Surrogate-model predictions for real and hypothetical materials (not simulated directly):

| Formula | Theory | Remark | Gate electrode EWF [eV] |
|---|---|---|---|
| crystalline Rh on amorphous ZrO2 | ML-r2SCAN meta-GGA | a learned potential made the glass; this method failed a lab check | 4.87 |
| GaNb/a-ZrO2 | ML-r2SCAN meta-GGA | a learned potential made the glass; this method failed a lab check | 4.08 |
| Ni3Ti/a-HfO2, with 2 interfacial O atoms per nm² | ML-r2SCAN meta-GGA | a learned potential made the glass; this method failed a lab check | 4.21 |
| crystalline Nb3Pd/a-Al2O3 | ML-r2SCAN meta-GGA | a learned potential made the glass; this method failed a lab check | 4.10 |
| Sb3Ta/a-HfO2 | ML-r2SCAN meta-GGA | a learned potential made the glass; this method failed a lab check | 4.60 |
| W3Co on amorphous HfSiO4 | ML-r2SCAN meta-GGA | a learned potential made the glass; this method failed a lab check | 4.30 |
| crystalline ZrN/a-HfSiO4 | ML-r2SCAN meta-GGA | a learned potential made the glass; this method failed a lab check | 3.63 |
| Au3Al on amorphous Al2O3 | ML-r2SCAN meta-GGA | a learned potential made the glass; this method failed a lab check | 4.35 |
| Pb3Nb/a-Al2O3 | ML-r2SCAN meta-GGA | a learned potential made the glass; this method failed a lab check | 4.14 |
| Co3Ba/a-ZrO2 | ML-r2SCAN meta-GGA | a learned potential made the glass; this method failed a lab check | 3.57 |
| largely disordered AuZr on amorphous Al2O3 | ML-r2SCAN meta-GGA | a learned potential made the glass; this method failed a lab check | 3.77 |
| BaNi/a-ZrO2 | ML-r2SCAN meta-GGA | a learned potential made the glass; this method failed a lab check | 3.56 |
| crystalline TiNi/a-ZrO2, with 4.5 interfacial O atoms per nm² | ML-r2SCAN meta-GGA | a learned potential made the glass; this method failed a lab check | 3.74 |
| crystalline Hf3Sc on amorphous HfSiO4 with 4.5 O/nm² between them | ML-r2SCAN meta-GGA | a learned potential made the glass; this method failed a lab check | 3.80 |
| Tl3V on amorphous HfSiO4 | ML-r2SCAN meta-GGA | a learned potential made the glass; this method failed a lab check | 4.04 |
| crystalline Nb3HfC4/a-ZrO2 | ML-r2SCAN meta-GGA | a learned potential made the glass; this method failed a lab check | 4.00 |
| crystalline Ru3Ti on amorphous ZrO2 with 2 O/nm² between them | ML-r2SCAN meta-GGA | a learned potential made the glass; this method failed a lab check | 4.22 |
| crystalline Hf3CdC4/a-HfSiO4 | ML-r2SCAN meta-GGA | a learned potential made the glass; this method failed a lab check | 4.19 |
| RuPt/a-HfO2 | ML-r2SCAN meta-GGA | a learned potential made the glass; this method failed a lab check | 4.81 |
| Cd3Au/a-HfO2 | ML-r2SCAN meta-GGA | a learned potential made the glass; this method failed a lab check | 3.94 |
| crystalline NbAuC2/a-ZrO2, with 7 interfacial O atoms per nm² | ML-r2SCAN meta-GGA | a learned potential made the glass; this method failed a lab check | 4.40 |
| crystalline V3Al/a-Al2O3 | ML-r2SCAN meta-GGA | a learned potential made the glass; this method failed a lab check | 3.86 |
| crystalline MoTc/a-HfO2 | ML-r2SCAN meta-GGA | a learned potential made the glass; this method failed a lab check | 4.13 |
| crystalline Ir3Os/a-HfSiO4 | ML-r2SCAN meta-GGA | a learned potential made the glass; this method failed a lab check | 5.35 |